| crystal | symmetry | system | theory | remark | result |
|---|---|---|---|---|---|
| Ba1 Cs2 O7 Ta2 | #139 | at 300 K | ML-r2SCAN | - | κL (isotopically pure) 4.6 W/mK |
| amorphous Ni68P32 oxide | - | - | ML-r²SCAN+rVV10 | a learned potential made the glass | mass density ρm 4.12 g/cc |
| Bi1 Ga1 O3 | #161 | - | ML-r2SCAN | - | me* 0.61 mₑ |
| AlNbO4 | I41md | - | ML-r2SCAN | without LO-TO splitting | maximum zone-center phonon frequency (no LO-TO splitting) 867 cm-1 |
| Al19As7Se74 glass | - | - | ML-r²SCAN+rVV10 | a learned potential made the glass | mass density ρm 4.06 g/cc |
| amorphous N37Si19B25H19 at 2.639 g/cm³ | - | - | ML-r2SCAN | a learned potential made the glass | static dielectric constant 8.8 |
| β-Al0.75Ga1.25O3/β-Al1.25In0.5Ga0.25O3 on β-Al1.5In0.25Ga0.25O3(001) | - | - | an ML model of a dielectric-dependent hybrid+SOC | this method failed a lab check | valence band offset of β-Al0.75Ga1.25O3 with respect to β-Al1.25In0.5Ga0.25O3 -0.05 eV |
| Cu1 Gd1 Ni1 O4 Zn1 | #8 | - | ML-HSE06 | - | estimated Eg 2.70 eV |
| Cu2Si3Pd3Au | Pmmm | neutral Si vacancy, Si-rich | ML-r2SCAN | - | E_form 0.35 eV |
| BiMg2InO6 | R3 | - | ML-r2SCAN | - | enthalpy of formation -1.99 eV per atom |
| RhSi in contact with InGaAs2(110) | - | - | ML-r2SCAN | - | interface energy per unit area 1.15 J m⁻² |
| Ba1 Ga4 Pd6 | #187 | - | ML-r2SCAN | - | enthalpy of formation -0.69 eV per atom |
| crystalline Rh3Hf on amorphous Al2O3 | - | - | ML-r2SCAN | a learned potential made the glass | unrelaxed work of adhesion 2.50 J m⁻² |
| Al2 Ga1 Si2 Y2(01-15) surface | #166 | - | ML-r²SCAN+rVV10 | - | specific surface energy 1.13 J m⁻² |
| film of Fd-3m SrPd2(110) on Ima2 Sr2In2O5(100) | - | - | ML-r²SCAN+rVV10 | this method failed a lab check | work per unit area to separate the interface into two free surfaces 2.81 J m⁻² |
| AlGaSb (Al fraction 0.8125)/In0.6875Ga0.3125As0.875Sb0.125 interface on Al0.25Ga0.75Sb(110) | - | - | ML-HSE06+SOC | this method failed a lab check | conduction band offset of In0.6875Ga0.3125As0.875Sb0.125 with respect to Al0.8125Ga0.1875Sb -1.45 eV |
| ScH2 in contact with ZnSe(001) | - | - | ML-r²SCAN with HSE06 band edges | this method failed a lab check | φBn 0.57 eV |
| Ba4 In1 Mn1 Si3 Y1(11-4) surface | #10 | - | ML-r2SCAN | - | specific surface energy 0.57 J m⁻² |
| Ti3Pd on amorphous HfSiO4 | - | - | ML-r2SCAN | a learned potential made the glass; this method failed a lab check | Φm,eff 3.98 eV |
| film of I4/mmm Ca4Bi2O(001) on R-3m NaTmS2(0001) | - | - | ML-r²SCAN+rVV10 | this method failed a lab check | work per unit area to separate the interface into two free surfaces 0.60 J m⁻² |
| CdSe/AlGaSb (Al fraction 0.0625) interface on GaSb(001) | - | - | ML-HSE06+SOC | this method failed a lab check | valence band offset of CdSe with respect to Al0.0625Ga0.9375Sb -1.41 eV |
| 38.1Na2O·41.3SiO2·20.6B2O3 glass | - | - | ML-r2SCAN | a learned potential made the glass | static dielectric constant 5.73 |
| Ca2 Sb1 Se7 Y6 | #8 | neutral selenium vacancy (V_Se), Se-rich | ML-r2SCAN | - | E_form 4.70 eV |
| Pt3Ta in contact with amorphous Al2O3 | - | - | ML-r2SCAN | a learned potential made the glass; this method failed a lab check | Φm,eff 4.83 eV |